Estimates from a network trained on simulations for known or invented materials (not calculations):

- film of tetragonal WSi₂(001) on monoclinic Ta₂O₅(110): ML-r2SCAN+rVV10 with HSE06 band edges (remark: this method failed a lab check) electron barrier 0.9 eV
- K2Al2Si3O10 in Fdd2: ML-r2SCAN hole mass 9 m_e
- Sr₅Bi₅Sb₆Pd₁₁Pt₃ in #164: ML-r2SCAN+D4 formation energy -0.7 eV per atom
- InAlF6 in P312: ML-r2SCAN electronic permittivity by r2SCAN 2.1
- Ti₃Sn₉N₁₆ in #220, N self-interstitial (Nᵢ): ML-r2SCAN with HSE06 band edges (remark: further charges may be stable) transition level above valence band (+1/0) 1.4 eV
- Mg4Pd3Pt2 in P-3m1: ML-r2SCAN predicted band gap 0.0 eV
- K3TlP2 in I-42m, at 300 K: ML-r2SCAN isotopically pure lattice thermal conductivity 0.8 W/(m K)
- amorphous Mg₀.₇Hf₀.₃O₁.₃–Si₃Ge interface: ML-r2SCAN with hybrid band edges (remark: a learned potential made the glass; this method failed a lab check) electron barrier 1.9 eV
- NdTm₃GeS₇ in #2: ML-r2SCAN bulk modulus 60 GPa
- Fe in Ta at 850 K: ML-r2SCAN free energy of segregation to grain boundaries -0.9 eV
- I4/mmm TiAl3(001) on Pbam PbZrO3(001): ML-r2SCAN+rVV10 with HSE06 band edges (remark: this method failed a lab check) electron barrier 0.3 eV
- ErZn12 on Cd2SeTe(110): ML-r2SCAN interface energy 0.5 J/m²